None of the values below was calculated or measured; each is a machine-learned estimate of what the named method would yield. Some random noise has been added.

Q: What is the ML-HSE06 trapping energy (energy released when the neutral cluster binds one more neutral interstitial) for the Pd_i defect added to a complex of one vacancy and three As on adjoining lattice sites in Si (Fd-3m)? A: 2.6 eV.
Next is substitutional B on the Si site at the interface between ZrC and Si(110) (remark: an idealized interface), where ML-r2SCAN puts the interface segregation energy at -0.8 eV.
The binding energy (separated minus paired, all defects neutral) for the nearest-neighbour configuration of interstitial Zr and substitutional Sb on the O site in wurtzite ZnO, according to ML-HSE06, is 1.66 eV.
The binding energy (cost of moving the two defects far apart, all species neutral) for an interstitial O atom as a nearest neighbour of the Zn interstitial in bixbyite Sc2O3, according to ML-HSE06, is 4.3 eV.
According to ML-HSE06, the pairwise binding energy for the 1NN complex of an interstitial O atom with In at a site normally held by Si in SiGe, ordered as zinc blende (the real alloy is random) (remark: all defects neutral) equals 0.48 eV.
When Y on the Si sublattice next to the Re_Ge substitutional defect in SiGe, ordered as zinc blende (the real alloy is random) is treated with ML-HSE06, the pair binding energy (energy of the isolated neutral defects minus that of the neutral pair) is 2.0 eV.
We report the ML-HSE06 pair stabilization energy (energy saved by combining two neutral defects into a neutral complex) for substitutional Pt on the W site and F substituting for Se side by side in monolayer WSe2 as 2.4 eV.
At the ML-HSE06 level, the neutral-interstitial binding energy for one Na atom in an interstitial position held at a vacancy with one Be on neighbouring lattice sites in Ge is about 2.07 eV.
Applied to interstitial Mn paired with a single Te atom replacing O at nearest-neighbour distance in Y2O3, ML-HSE06 gives the pair binding energy (neutral charge states, negative if unbound) as 0.0 eV.
For a defect pair in Ge with substitutional N on the Ge site next to interstitial Cr, we find the ML-HSE06 pair stabilization energy (energy saved by combining two neutral defects into a neutral complex) to be 3.2 eV.
[ML-r2SCAN] The film-substrate work of separation (including relaxation, with the impurity remaining on the surface where it is more stable) for Au(111) on rock salt-type KCl(001) with a sheet density of 1.1e15 C atoms per cm² where the two meet (remark: not checked against measurements) is 0.08 J/m².
The ML-HSE06 neutral binding energy (referenced to the two isolated neutral defects, positive if pairing is favoured) for a single Si atom replacing S paired with a single Mo adatom at nearest-neighbour distance in monolayer WS2 is 2.3 eV.
